Values estimated by a neural network

With ML-HSE06, we obtain for a SrY2PdO5(2 1 1) slab (P4/mbm) (from the bulk band edges) an IP of 5.67 eV.

Calculations on a CsBi2VO6(1 1 -1) slab (Cc) (from the bulk band edges) with ML-HSE06 yield an IP of 6.08 eV.

Calculations on an InCrS2(2 0 -1) slab (Cm) (from the bulk band edges) with ML-HSE06 yield an IP of 4.96 eV.

Calculations on a Ca2LaCdPO3(0001) slab (P63/mmc) (from the bulk band edges) with ML-r2SCAN yield an IP of 3.11 eV.

Calculations on an ordered Sc1.5In1.5NOF10(1 1 0) slab (P1) (from the bulk band edges) with ML-HSE06 yield an IP of 10.17 eV.

With ML-HSE06, we obtain for an AgAl3As2Se2(0 0 1) slab (P-4m2) (from the bulk band edges) an IP of 5.38 eV.

Calculations on the (001) surface of YGaAs2S6 (C2/m) (from the bulk band edges) with ML-r2SCAN+rVV10 yield an IP of 6.24 eV.

With ML-r2SCAN+U, we obtain for a Ba4Cr3Pt3Pb2O18(1 0 0) slab (P21/m) (from the bulk band edges) an IP of 4.11 eV.

With ML-r2SCAN+rVV10, we obtain for a LiAlGeSe4(1 0 2) slab (I-4) (from the bulk band edges) an IP of 6.44 eV.

Calculations on a K2Ca2ZnSb2H2(1 -1 1) slab (P1) (from the bulk band edges) with ML-HSE06 yield an IP of 3.73 eV.

Calculations on a (0 1 0) slab of Mg2V2O7 (magnesium pyrovanadate) (Ccce) (from the bulk band edges) with ML-r2SCAN yield an IP of 8.69 eV.

Calculations on a Cs2KInF6(1 1 0) slab (Fm-3m) (from the bulk band edges) with ML-r2SCAN yield an IP of 8.36 eV.

Calculations on a Cu2Ti2P2S11(0 0 1) slab (P-1) (from the bulk band edges) with ML-r2SCAN+rVV10 yield an IP of 6.09 eV.

With ML-r2SCAN, we obtain for the (101) surface of FrCs2Pa9O24 (P21) (from the bulk band edges) an IP of 5.76 eV.

Calculations on the (10-1) surface of BiAsTe3 (P21/m) (from the bulk band edges) with ML-HSE06 yield an IP of 5.24 eV.

With ML-r2SCAN, we obtain for an In3SiF7(0 0 1) slab (Immm) (from the bulk band edges) an IP of 5.23 eV.

Calculations on a TlBSe3(0 2 1) slab (Cc) (from the bulk band edges) with ML-r2SCAN+rVV10 yield an IP of 5.16 eV.

With ML-r2SCAN+U, we obtain for a Mg2Si5Ni3O16(1 0 -2) slab (P21/c) (from the bulk band edges) an IP of 7.17 eV.

Calculations on a Fr2CsBr3(1 1 0) slab (P213) (from the bulk band edges) with ML-HSE06 yield an IP of 6.10 eV.

Calculations on a V2MoSeO11(01-16) slab (P3c1) (from the bulk band edges) with ML-r2SCAN+rVV10 yield an IP of 8.97 eV.

Calculations on a (1 0 0) slab of wakefieldite (yttrium orthovanadate) (from the bulk band edges) with ML-r2SCAN yield an IP of 7.99 eV.

Calculations on a Sr4Bi2O9(0 1 0) slab (P21/c) (from the bulk band edges) with ML-HSE06 yield an IP of 6.42 eV.

With ML-r2SCAN, we obtain for the (131) surface of Cs3KSnO4 (P-1) (from the bulk band edges) an IP of 3.49 eV.

With ML-r2SCAN, we obtain for a CaSnCO5(1 1 -2) slab (C2/c) (from the bulk band edges) an IP of 7.38 eV.

With ML-HSE06, we obtain for a (01-12) slab of ZnTiF6 (zinc hexafluorotitanate) (R-3) (from the bulk band edges) an IP of 11.53 eV.

Calculations on a LiCrSnS4(2 1 1) slab (Imma) (from the bulk band edges) with ML-r2SCAN yield an IP of 6.30 eV.

With ML-HSE06, we obtain for a Mg7SiN6(1 1 0) slab (Ibam) (from the bulk band edges) an IP of 4.27 eV.

Calculations on a Bi4Sb2O11(0 1 0) slab (P-1) (from the bulk band edges) with ML-r2SCAN yield an IP of 5.76 eV.

Calculations on a CaZnS2(1 0 0) slab (Pna21) (from the bulk band edges) with ML-HSE06 yield an IP of 6.00 eV.

Calculations on the (0001) surface of PtTh2N2 (P-3m1) (from the bulk band edges) with ML-HSE06 yield an IP of 4.33 eV.

Calculations on the (30-2) surface of Sr2B5O9(OH) (P21/c) (from the bulk band edges) with ML-HSE06 yield an IP of 7.58 eV.

Calculations on the (01-12) surface of Y4Ir3TaO14 (R-3m) (from the bulk band edges) with ML-r2SCAN yield an IP of 4.00 eV.